Task: estimate the ML-r2SCAN+rVV10 with HSE06 band edges result for Bi(0001)/Y2Si2O7(110).
Answer: n-type barrier height 3.1 eV

Task: estimate the ML-r2SCAN+rVV10 with HSE06 band edges result for NiAl(110)/ZnO(10−10).
Answer: n-type barrier height -0.1 eV

Task: estimate the ML-r2SCAN+rVV10 with HSE06 band edges result for K(110)/polar orthorhombic hafnia-structured ZrO2(110).
Answer: n-type barrier height 1.0 eV

Task: estimate the ML-r2SCAN+rVV10 with HSE06 band edges result for TiN(001)/BaWO4(101).
Answer: n-type barrier height 1.1 eV

Task: estimate the ML-r2SCAN+rVV10 with HSE06 band edges result for Ag(001)/Si-ended La2SiO5(010).
Answer: n-type barrier height 2.3 eV

Q: What does ML-r2SCAN+rVV10 with HSE06 band edges give for Mo(110)/Si2N2O(110)?
A: The n-type barrier height is 3.8 eV.

Q: What does ML-r2SCAN+rVV10 with HSE06 band edges give for Cu3Au(111) on Hf-ended SrHfO3(101) (orthorhombic perovskite structure)?
A: The n-type barrier height is 2.8 eV.

Task: estimate the ML-r2SCAN+rVV10 with HSE06 band edges result for Ce(001)/LaScO3(010).
Answer: n-type barrier height 1.7 eV

Task: estimate the ML-r2SCAN+rVV10 with HSE06 band edges result for Y(0001)/rutile-structured GeO2(101).
Answer: n-type barrier height 0.3 eV

Q: What does ML-r2SCAN+rVV10 with HSE06 band edges give for Sn(100)/PbF2(111)?
A: The n-type barrier height is 2.1 eV.

Task: estimate the ML-r2SCAN+rVV10 with HSE06 band edges result for TiN(001)/BaO-ended BaSnO3(001).
Answer: n-type barrier height -0.7 eV

Q: What does ML-r2SCAN+rVV10 with HSE06 band edges give for Ag(111) on Ca-ended CaZrO3(010) (orthorhombic perovskite structure)?
A: The n-type barrier height is 2.5 eV.

Q: What does ML-r2SCAN+rVV10 with HSE06 band edges give for Nb(110)/Li-ended LiAlO2(101)?
A: The n-type barrier height is 1.7 eV.

Task: estimate the ML-r2SCAN+rVV10 with HSE06 band edges result for Sn(100)/LaInO3(100).
Answer: n-type barrier height 1.2 eV

Q: What does ML-r2SCAN+rVV10 with HSE06 band edges give for Cu(001)/LaOCl(001)?
A: The n-type barrier height is 1.6 eV.

Q: What does ML-r2SCAN+rVV10 with HSE06 band edges give for Au(111)/GaN(11−20)?
A: The n-type barrier height is 1.5 eV.

Task: estimate the ML-r2SCAN+rVV10 with HSE06 band edges result for W(110)/Sb2O3(100).
Answer: n-type barrier height 1.2 eV

Q: What does ML-r2SCAN+rVV10 with HSE06 band edges give for Zn(0001)/Sr-ended SrZrO3(010)?
A: The n-type barrier height is 1.8 eV.

Task: estimate the ML-r2SCAN+rVV10 with HSE06 band edges result for Cu(111)/HfSiO4(100).
Answer: n-type barrier height 2.7 eV

Task: estimate the ML-r2SCAN+rVV10 with HSE06 band edges result for Au(001)/rutile-structured GeO2(100).
Answer: n-type barrier height -0.2 eV

Q: What does ML-r2SCAN+rVV10 with HSE06 band edges give for Pb(001)/ZnGa2O4(001)?
A: The n-type barrier height is 0.7 eV.

Q: What does ML-r2SCAN+rVV10 with HSE06 band edges give for Hf(0001)/Mg-ended KMgF3(001)?
A: The n-type barrier height is 3.3 eV.

Q: What does ML-r2SCAN+rVV10 with HSE06 band edges give for Pt(111)/LaAlO3(11−20)?
A: The n-type barrier height is 2.3 eV.

Q: What does ML-r2SCAN+rVV10 with HSE06 band edges give for In(101)/CaWO4(001)?
A: The n-type barrier height is 0.9 eV.